Surrogate-model predictions

According to ML-r2SCAN+rVV10, Ti2O(0001) [P-3m1] on top of CaNb2O4(010) [Pbcm] (remark: this method failed a lab check: work of separation) has a work of interfacial separation of 1.9 J/m².

According to ML-r2SCAN+rVV10, Fm-3m Al(110) on P6322 Ni3N(11-21) has a work of interfacial separation of 3.4 J/m².

According to ML-r2SCAN+rVV10, V3Sb(110) [Pm-3n] on top of Mo5Ge3(110) [I4/mcm] has a work of interfacial separation of 5.3 J/m².

According to ML-r2SCAN+rVV10, Ta(110) [Im-3m] on top of CuAl2(110) [I4/mcm] has a work of interfacial separation of 4 J/m².

At the ML-r2SCAN+rVV10 level, YNi2(111) [Fd-3m] on top of Li3P(10-10) [P6_3/mmc] (remark: this method failed a lab check: work of separation) shows a work of interfacial separation of 2.1 J/m².

At the ML-r2SCAN+rVV10 level, ZnGeP2(110) [I-42d] on top of GdAlO3(100) [Pnma] shows a work of interfacial separation of 1.5 J/m².

At the ML-r2SCAN+rVV10 level, Na4OI2(001) [I4/mmm] on top of TaON(100) [P2_1/c] shows a work of interfacial separation of 0.3 J/m².

At the ML-r2SCAN+rVV10 level, LiCl(100) [Fm-3m] on top of TaRuSb(110) [F-43m] shows a work of interfacial separation of 0.6 J/m².

At the ML-r2SCAN+rVV10 level, Fe3Al(100) [Fm-3m] on top of Sr3Ti2O7(001) [I4/mmm] (remark: this method failed a lab check: work of separation) shows a work of interfacial separation of 1.5 J/m².

At the ML-r2SCAN+rVV10 level, HoRh(100) [Pm-3m] on top of LaMg(110) [Pm-3m] shows a work of interfacial separation of 3.2 J/m².

At the ML-r2SCAN+rVV10 level, PrOCl(001) [P4/nmm] on top of BaTiO3(100) [P4mm] shows a work of interfacial separation of 0.7 J/m².

According to ML-r2SCAN+rVV10, CrB4(101) [Pnnm] on top of LuMg(110) [Pm-3m] has a work of interfacial separation of 3.3 J/m².

At the ML-r2SCAN+rVV10 level, ZnO2H2(001) [P2_12_12_1] on top of HfO2(110) [Pca2_1] shows a work of interfacial separation of 2 J/m².

According to ML-r2SCAN+rVV10, ZrPtGe(101) [Pnma] on top of Ni(110) [Fm-3m] has a work of interfacial separation of 3.7 J/m².

According to ML-r2SCAN+rVV10, Rb2PtS2(013) [Immm] on top of AgInO2(01-12) [R-3m] has a work of interfacial separation of 0.9 J/m².

According to ML-r2SCAN+rVV10, BaCu2Se2(001) [Pnma] on top of AlSb(110) [F-43m] has a work of interfacial separation of 1 J/m².